Task: estimate the ML-r2SCAN+rVV10 result for Fm-3m ZrB12(111) on Pm-3m SrTiO3(110) (remark: this method failed a lab check).
Answer: work of interfacial separation 2.2 J/m2